Formula; Space group; Theory; Minimum Drude plasma frequency over polarization directions [eV]
RhCu2Sn4; R-3m; ML-DFT (r2SCAN); 5.20
Al3Co2Pt2Au; P-3m1; ML-DFT (r2SCAN); 3.92
Y4AgGa3; Imma; ML-DFT (r2SCAN); 2.27
In5Sn; C2/m; ML-DFT (r2SCAN); 8.64
Co28H7Pd3Au2; Pmmm; ML-DFT (r2SCAN); 3.86
CaGe2Ag; R-3m; ML-DFT (r2SCAN); 3.00
Be3Cu6Si2BAu6; Pmc21; ML-DFT (r2SCAN); 3.92
BaRh2Sn2; P4/nmm; ML-DFT (r2SCAN); 2.11
Sr2Pd2Ga; C2/m; ML-DFT (r2SCAN); 1.88
V3Cu4; Cmme; ML-DFT (r2SCAN); 2.98
Mg2Ag3Ni2; Cmmm; ML-DFT (r2SCAN); 5.14
Ho2AgGa7; I-42m; ML-DFT (r2SCAN); 2.30
MgHfAu6; C2/m; ML-DFT (r2SCAN); 4.19
La3Cu2Ag; P-3m1; ML-DFT (r2SCAN); 4.50
SbAu2Ga6; Immm; ML-DFT (r2SCAN); 5.29
Ho4MnCoTeS3; P4mm; ML-DFT (r2SCAN); 0.85
Sc2W3Al4; P21/c; ML-DFT (r2SCAN); 1.85
YCo2Si2; I4/mmm; ML-DFT (r2SCAN); 3.55
Cu2Sb2Se5; C2/m; ML-r²SCAN+rVV10; 1.53
Ti5VO6; C2/m; ML-DFT (r2SCAN); 1.91
Nb3Ni2; I4/mmm; ML-DFT (r2SCAN); 3.92
Ca2MnTc3In4; P-4m2; ML-DFT (r2SCAN); 1.81
Nb4W3Ni; P-1; ML-DFT (r2SCAN); 3.92
PdGa2Sn; P21/m; ML-DFT (r2SCAN); 5.86
Ta3InB2; P63/mmc; ML-DFT (r2SCAN); 2.83
Y2MnSbC; P4/mmm; ML-DFT (r2SCAN); 2.36
TaMoN2; R-3m; ML-DFT (r2SCAN); 5.66
NaYIrO4; Amm2; ML-DFT (r2SCAN); 0.10
Hf5Sc3GeP; Pmn21; ML-DFT (r2SCAN); 1.42
La2Pt4Ga3Bi; P-4m2; ML-DFT (r2SCAN); 2.17
TiGeZn11; C2/m; ML-DFT (r2SCAN); 3.75
YbPdTl; P-62m; ML-DFT (r2SCAN); 2.89